Estimated by a model fitted to DFT

ML-predicted DFT-HSE06 run on monoclinic HfO2 (space group P21/c), Be on Hf's site next to interstitial Ni finished: E_b (isolated defects minus complex) for Be(Hf) (q = -1) + Niᵢ (q = +2) ⇌ (Be(Hf)–Niᵢ) (q = +1) = 2.95 eV
surrogate DFT-HSE06 run on sapphire (alumina), lithium on the aluminum site paired with carbon on the oxygen site finished: E_b (isolated defects minus complex) for C(O) (q = +4) + Li(Al) (q = 0) ⇌ (C(O)–Li(Al)) (q = +4) = 5.61 eV